Compound & Space group & Functional & Result \\
\hline
Sr$_{5}$Nb$_{2}$O$_{10}$ & P1, triclinic & ML-r2SCAN+rVV10 & hole density of states mass 11.3 m_e \\
CuSiNiAs & I2$_{1}$2$_{1}$2$_{1}$, orthorhombic & ML-r²SCAN & lead of parallel spins over the best other order 1 meV per magnetic atom \\